Neural-network predictions (not first-principles results):

compound & method & remark & density (d) [g/cm^3] \\
\hline
glassy HfZrTiO$_x$ (Hf:Zr:Ti = 52:26:22) & ML-r²SCAN+rVV10 & a learned potential made the glass & 7.3 \\
glassy La$_{0.56}$Si$_{0.36}$Zr$_{0.08}$O$_x$ & ML-r²SCAN+rVV10 & a learned potential made the glass & 5.1 \\
amorphous Cu38Ni37B25 & ML-r²SCAN & a learned potential made the glass & 8.2 \\
melt-quenched amorphous Fe$_{0.48}$Co$_{0.25}$P$_{0.21}$Zr$_{0.06}$ & ML-r²SCAN & a learned potential made the glass & 7.3 \\
glassy Se$_{0.41}$In$_{0.23}$Te$_{0.22}$Ga$_{0.14}$ & ML-r²SCAN+rVV10 & a learned potential made the glass & 5.4 \\
glassy Te$_{0.84}$Ge$_{0.1}$Si$_{0.06}$ & ML-r²SCAN+rVV10 & a learned potential made the glass & 5.4 \\
glassy Al$_{0.42}$Mg$_{0.37}$Si$_{0.21}$O$_x$ & ML-r²SCAN+rVV10 & a learned potential made the glass & 2.9 \\
melt-quenched amorphous Co$_{0.8}$Zn$_{0.17}$P$_{0.03}$ & ML-r²SCAN & a learned potential made the glass & 8.6 \\
glassy In$_{0.51}$Zr$_{0.25}$Ga$_{0.24}$O$_x$ & ML-r²SCAN+rVV10 & a learned potential made the glass & 6.1 \\
amorphous Sn45Zn35In20 oxide & ML-r²SCAN+rVV10 & a learned potential made the glass & 6.4 \\
amorphous Ge40S36Te24 & ML-r²SCAN+rVV10 & a learned potential made the glass & 4.2 \\
glassy B$_{0.54}$Si$_{0.32}$Zr$_{0.14}$O$_x$ & ML-r²SCAN+rVV10 & a learned potential made the glass & 2.5 \\